Output of a DFT surrogate for possibly hypothetical materials.

We ran ML-r²SCAN on Fe-doped Mo at 400 K and found that its intergranular segregation free energy is -0.7 eV.
We ran ML-r²SCAN+rVV10 on amorphous Ta48Si44Ca8 oxynitride with 50% N (remark: a learned potential made the glass) and found that its formation energy per atom (E_form) is -2.0 eV/atom.
We ran ML-r²SCAN on a (303̄1) slab of Dy₃Ga₂Sn₃ (P6̄2m) and found that its work function is 3.9 eV.
When a (102) slab of Tm₄Si₃NiBi₃Ir (Fmmm) is calculated with ML-r²SCAN, the work function is 4.0 eV.
We ran ML-r²SCAN+rVV10 on a (010) slab of Gd₂GaB₂RhO₄ (P1) and found that its E_surf is 1.2 J/m².
We ran ML-r²SCAN on Be-doped Ni at 850 K and found that its intergranular segregation free energy is -0.4 eV.
When the GaN (101̄0)/ReB₂ interface is calculated with ML-r²SCAN with HSE06 band edges (remark: this method failed a lab check), the n-type Schottky barrier is 0.6 eV.
We ran ML-r²SCAN on a-SiO₂/(Nd,W)Ox/a-HfO₂ (Nd:W = 50:50 in the interlayer) (remark: a learned potential made the glass; this method failed a lab check; the HfO2 is largely crystalline) and found that its Vth shift is -0.35 V.
We ran ML-r²SCAN on a neutral missing N atom in Y₃Th₅TlN₇ (Pm3̄m) (N-rich conditions) and found that its defect formation enthalpy ΔHf is 4.0 eV.
When the interface of In₀.₁₈₇₅Ga₀.₈₁₂₅P with In₀.₁₂₅Al₀.₃₇₅Ga₀.₅As₀.₈₁₂₅Sb₀.₁₈₇₅, pseudomorphic on In₀.₃₇₅Al₀.₆₂₅As(001) is calculated with ML-HSE06 with spin–orbit coupling (remark: this method failed a lab check), the ΔEc (In₀.₁₂₅Al₀.₃₇₅Ga₀.₅As₀.₈₁₂₅Sb₀.₁₈₇₅ relative to In₀.₁₈₇₅Ga₀.₈₁₂₅P) is 0.1 eV.
When non-crystalline Si–Zr–O–N (31.3 at.% Si, 6 at.% Zr, 39.6 at.% O and 23.2 at.% N) is calculated with ML-r²SCAN+rVV10 (remark: a learned potential made the glass), the formation energy per atom (E_form) is -2.3 eV/atom.
When a (101̄3) slab of SrCa₂P₂ (P3̄m1) is calculated with ML-r²SCAN, the valence band maximum below the vacuum level is 3.5 eV.